Values estimated by a neural network for possibly hypothetical materials:

formula, space group, functional, modulus of rigidity (G) [GPa]
K3Na3In8Ge4, I4/mcm, ML-DFT (r2SCAN), 17
ScHfZnGa3Al10, P4mm, ML-DFT (PBEsol), 54